Learned estimates of DFT results for known or invented materials:

## NaGe₄As₃(10-14) slab [R-3m, rhombohedral]
ML-r2SCAN meta-GGA results
specific surface energy: 0.52 J m-2

## ScNi₂Ga/Ge(110) interface
ML-r2SCAN with HSE06 band edges results
remark: this method failed a lab check
n-type SBH: 0.38 eV

## Si₃₂.₇Al₆.₇O₃₀.₉N₂₉.₇ glass
ML-r2SCAN with HSE06's shift results
remark: a learned potential made the glass; this method failed a lab check
estimated Tauc gap energy E_T: 5.22 eV

## ordered In₀.₂₅Ga₀.₇₅Te [R3m, rhombohedral]
ML-r2SCAN+rVV10 results
remark: without LO-TO splitting
highest optical phonon frequency at Γ: 269 cm-1

## Mo₃Ga/6H-SiC(0001) interface
ML-r2SCAN with HSE06 band edges results
remark: this method failed a lab check
n-type SBH: 0.85 eV

## BeCaBa₄Si₈B₄O₂₈(0 0 1) slab [Cm, monoclinic]
ML-r2SCAN meta-GGA results
specific surface energy: 1.10 J m-2

## Bi(01-12)/monolayer Bi₂Se₃ junction
ML-r2SCAN+rVV10 results
unrelaxed W_sep: 0.35 J m-2

## Ca2ZrTiSi2O10 [P-1], Fe on Zr's site, in the growth that favours it most
ML-r2SCAN with HSE06 band edges results
remark: further charges may be stable
defect formation energy at mid-gap: 0.77 eV

## W₄Y₆Ca₃S₂₁ [P6₃, hexagonal]
ML-HSE06 hybrid DFT results
estimated E_gap: 1.38 eV

## Sn₂Hg₂Pt₂Rh [I4/mmm, tetragonal]
ML-DFT (PBEsol) results
formation enthalpy: -0.23 eV atom⁻¹

## BiHfVO6 [P21212], O migration by the interstitial mechanism, charge: -2, path: the easiest
ML-r2SCAN on a learned potential's paths results
migration energy barrier: 0.98 eV

## C12H8Ca2O6 [P21/c], N on O's site
ML-r2SCAN with HSE06 band edges results
remark: further charges may be stable
charge-state transition level (0/+1) referenced to the VBM: 0.80 eV